Machine-learning estimates, not calculations

4H-SiC [P63mc], Sc on Si's site next to interstitial vanadium (V, which isn't a vacancy) by ML-hybrid DFT (HSE06) -> binding energy of the complex for Sc_Si[-1] + vanadium_i[+2] → (Sc_Si–vanadium_i)[+1] (energy released on pairing) 1.6 eV
wurtzite aluminium nitride [P63mc, hexagonal], Cr_i–Mg_Al complex by ML-hybrid DFT (HSE06) -> binding energy of the complex for Mg_Al[-1] + Cr_i[+2] → (Mg_Al–Cr_i)[+1] (energy released on pairing) 1.56 eV
β-Ga2O3 [C2/m], S on O's site next to interstitial Fe by ML-predicted hybrid DFT (HSE06) -> binding energy of the complex for S_O[0] + Fe_i[0] → (S_O–Fe_i)[0] (energy released on pairing) 0.05 eV
baddeleyite (zirconium oxide), Zn_Zr–P_Zr complex by ML-predicted hybrid DFT (HSE06) -> binding energy of the complex for P_Zr[+2] + Zn_Zr[+1] → (P_Zr–Zn_Zr)[+3] (energy released on pairing) 0.46 eV
wurtzite zinc(II) oxide, C_Zn–Ag_Zn complex by surrogate hybrid DFT (HSE06) -> binding energy of the complex for Ag_Zn[-1] + C_Zn[+2] → (Ag_Zn–C_Zn)[+1] (energy released on pairing) 1.51 eV
bixbyite indium sesquioxide [Ia-3, cubic], O_i–F_i complex by surrogate hybrid DFT (HSE06) -> binding energy of the complex for Fermi level at the host's own trapped hole's level (energy released on pairing) 0.09 eV
hafnium dioxide [Pca21, orthorhombic], F_i–Lu_Hf complex by surrogate hybrid DFT (HSE06) -> binding energy of the complex for Lu_Hf[-1] + F_i[+1] → (Lu_Hf–F_i)[0] (energy released on pairing) 0.74 eV
alpha-aluminium oxide [R-3c, rhombohedral], N_i–Ca_Al complex by estimated hybrid DFT (HSE06) -> binding energy of the complex for Ca_Al[-1] + N_i[0] → (Ca_Al–N_i)[-1] (energy released on pairing) 0.31 eV
A-type lanthanum(III) oxide, N_i–Ge_La complex by ML-estimated hybrid DFT (HSE06) -> binding energy of the complex for Ge_La[+1] + N_i[+3] → (Ge_La–N_i)[+4] (energy released on pairing) 1.01 eV
hafnon (hafnium orthosilicate), P_Hf–Cu_Hf complex by estimated hybrid DFT (HSE06) -> binding energy of the complex for Cu_Hf[-3] + P_Hf[+1] → (Cu_Hf–P_Hf)[-2] (energy released on pairing) 1.46 eV
indium gallium zinc oxide [P2/m, monoclinic], W_In–Na_Ga complex, alloy with ordered site occupancy by surrogate hybrid DFT (HSE06) -> binding energy of the complex for Na_Ga[-2] + W_In[+2] → (Na_Ga–W_In)[0] (energy released on pairing) 1.43 eV
wurtzite gallium(III) nitride [P63mc, hexagonal], Li_i–Y_Ga complex by ML-hybrid DFT (HSE06) -> binding energy of the complex for neutral pair from neutral constituents (energy released on pairing) 0.11 eV
2H-tungsten(IV) selenide [P63/mmc, hexagonal], F_Se–Cl_Se complex by surrogate hybrid DFT (HSE06) -> binding energy of the complex for Cl_Se[+1] + F_Se[0] → (Cl_Se–F_Se)[+1] (energy released on pairing) 0.34 eV
HfZrO4 [Pc], Na on Hf's site next to interstitial O, an ordered alloy by surrogate hybrid DFT (HSE06) -> binding energy of the complex for Na_Hf[0] + O_i[0] → (Na_Hf–O_i)[0] (energy released on pairing) 1.69 eV
alpha-quartz silicon dioxide [P3221, trigonal], Zr_Si–Li_Si complex by ML-predicted hybrid DFT (HSE06) -> binding energy of the complex for Li_Si[-3] + Zr_Si[0] → (Li_Si–Zr_Si)[-3] (energy released on pairing) 0.42 eV
diamond cubic elemental silicon [Fd-3m, cubic], vanadium in an interstitial position complexed with a Sb substitutional by surrogate hybrid DFT (HSE06) -> binding energy of the complex for neutral pair from neutral constituents (energy released on pairing) 0.34 eV
cubic gallium(III) arsenide, K_i–Li_Ga complex by ML-predicted hybrid DFT (HSE06) -> binding energy of the complex for Fermi energy at the valence band edge (energy released on pairing) 0.57 eV
zinc-blende SiGe [F-43m], Bi on Ge's site next to C on Ge's site, an ordered alloy by estimated hybrid DFT (HSE06) -> binding energy of the complex for Fermi energy at mid-gap (energy released on pairing) 0.13 eV
diamond-cubic Ge [Fd-3m], Sn on Ge's site next to Te on Ge's site by ML-predicted hybrid DFT (HSE06) -> binding energy of the complex for Fermi energy at the valence band edge (energy released on pairing) 0.06 eV
h-BN [P63/mmc], Ga on B's site next to N on B's site by ML-estimated hybrid DFT (HSE06) -> binding energy of the complex for Ga_B[0] + N_B[+1] → (Ga_B–N_B)[+1] (energy released on pairing) 0.57 eV
cubic boron monoarsenide, Mn_i–Li_i complex by ML-estimated hybrid DFT (HSE06) -> binding energy of the complex for Li_i[+1] + Mn_i[0] + e⁻ → (Li_i–Mn_i)[0] (energy released on pairing) 0.51 eV
cubic diamond (carbon), Co_i–V_C complex by surrogate hybrid DFT (HSE06) -> binding energy of the complex for V_C[0] + Co_i[+1] → (V_C–Co_i)[+1] (energy released on pairing) 3.79 eV
C-type scandium(III) oxide, Mn_i–Be_Sc complex by ML-predicted hybrid DFT (HSE06) -> binding energy of the complex for Be_Sc[0] + Mn_i[+4] → (Be_Sc–Mn_i)[+4] (energy released on pairing) 1.62 eV
magnesia [Fm-3m, cubic], Mg_i–As_Mg complex by ML-hybrid DFT (HSE06) -> binding energy of the complex for As_Mg[-1] + Mg_i[+1] → (As_Mg–Mg_i)[0] (energy released on pairing) 2.58 eV
CuAu-type In0.5Ga0.5As, Zr_In–Cd_In complex, alloy with ordered site occupancy by surrogate hybrid DFT (HSE06) -> binding energy of the complex for Cd_In[-1] + Zr_In[+1] → (Cd_In–Zr_In)[0] (energy released on pairing) 0.28 eV
alpha-stannous oxide [P4/nmm, tetragonal], V_Sn–La_Sn complex by ML-estimated hybrid DFT (HSE06) -> binding energy of the complex for La_Sn[+1] + V_Sn[-2] → (La_Sn–V_Sn)[-1] (energy released on pairing) 1.12 eV